Approximate values: calculated results with some random noise added.

If approximate r²SCAN (Ansatz, on VASP's structure) is used for the B-doped a-Ti0.50(Si,Ge)0.50/Si0.5Ge0.5 junction (dopant in place of Ge at film site 3, adjacent to 5 Ti and 2 Ge, sample 3), the resulting shift of the electron barrier is about -0.09 eV.
Entry for P substituting for Si in atomic plane 3 of the interface between amorphous Ti0.33(Si,Ge)0.67 and Si0.5Ge0.5 (site 1, coordinated by 1 Ge and 3 Si, sample 3): approximate r²SCAN (VASP, relaxed) shift of the electron barrier = -0.7 eV.
What does approximate HSE06 (VASP, unrelaxed, k points: 2) give for the shift of the electron barrier of As substituting for Si in atomic layer 2 (site 3, coordinated by 1 Ti, 3 Ge and 1 Si) in sample 4 of an amorphous Ti0.33(Si,Ge)0.67 contact on Si0.5Ge0.5? -0.39 eV.
Property: shift of the electron barrier; system: silicon contacted by amorphous Mo0.33Si0.67 (sample 2) with As in place of Si at site 4 of plane 2 (4 neighboring Si atoms); approximate r²SCAN (VASP, relaxed) value: about -0.2 eV.
At the approximate r²SCAN (VASP, unrelaxed) level, the shift of the electron barrier for Ga replacing Ge at site 6 of an amorphous Ti0.33(Si,Ge)0.67 film in contact with Si0.5Ge0.5 (sample 3, coordination: 3 Ti, 1 Ge, 2 Si) is -0.07 eV.
When In substituting for Si in atomic layer 2 of the interface between amorphous Hf0.50Si0.50 and Si (site 1, coordinated by 1 Hf and 4 Si, sample 3) is treated with approximate HSE06 with spin–orbit coupling, the shift of the electron barrier is about 0.18 eV.
This section concerns silicon contacted by amorphous Ni0.50Si0.50 (sample 1) with B in place of Si at site 1 of plane 3 (4 neighboring Si atoms), whose shift of the electron barrier in approximate r²SCAN (VASP, relaxed, k points: 4) is 0.39 eV.
Within approximate HSE06 (Ansatz, unrelaxed), the shift of the electron barrier for B substituting for Si in atomic layer 2 of the interface between amorphous Ti0.50Si0.50 and Si (site 4, coordinated by 3 Ti and 3 Si, sample 14) comes to 0.0 eV.
Note that the approximate r²SCAN (Ansatz, on VASP's structure, force limit: 0.01) shift of the electron barrier for S substituting for Si in atomic layer 2 of the interface between amorphous Ti0.50Si0.50 and Si (site 3, coordinated by 3 Ti and 3 Si, sample 11) is about -0.05 eV.
For the shift of the electron barrier for Sn substituting for Si in atomic layer 2 of the interface between amorphous Ti0.50Si0.50 and Si (site 4, coordinated by 1 Ti and 4 Si, sample 15), the approximate r²SCAN (VASP, relaxed) value is 0.0 eV.
The approximate r²SCAN (VASP, relaxed) functional places the shift of the electron barrier for the gallium dopant replacing silicon at film site 10, next to 7 Ni and 2 Si atoms, in sample 3 of an amorphous Ni0.50Si0.50 contact to silicon at 0.14 eV.
In approximate HSE06 with spin–orbit coupling, the shift of the electron barrier associated with As substituting for Ge in an amorphous Ti0.50(Si,Ge)0.50 contact film on Si0.5Ge0.5 (sample 6, site 6, 5 Ti and 2 Si neighbors) is 0.2 eV.
Entry for Sb substituting for Si in atomic plane 4 of the interface between amorphous Ni0.50(Si,Ge)0.50 and Si0.5Ge0.5 (site 1, coordinated by 1 Ge and 3 Si, sample 4): approximate HSE06 with spin–orbit coupling shift of the electron barrier = about -0.86 eV.
Property: shift of the electron barrier; system: B substituting for Si in atomic layer 1 of the interface between amorphous Co0.50Si0.50 and Si (site 2, coordinated by 3 Co and 4 Si, sample 1); approximate HSE06 with spin–orbit coupling value: about 0.0 eV.
Turning to silicon contacted by amorphous Ni0.50Si0.50 (sample 4) with In in place of Si at site 3 of plane 3 (4 neighboring Si atoms), the approximate r²SCAN (VASP, relaxed, spin orbit: False) shift of the electron barrier amounts to 0.36 eV.
Based on approximate r²SCAN (VASP, relaxed, force limit: 0.01, spin orbit: False), the shift of the electron barrier for silicon contacted by amorphous Mo0.33Si0.67 (sample 4) with Sb in place of Si at site 1 of plane 2 (4 neighboring Si atoms) is estimated at -0.47 eV.
For reference, the approximate r²SCAN (VASP, relaxed, k points: 6) shift of the electron barrier for Ga for Si in plane 4 (site 1, with 2 Ge and 2 Si as neighbours) at a contact of amorphous Ti0.62(Si,Ge)0.38 on Si0.5Ge0.5, sample 1 is 0.56 eV.
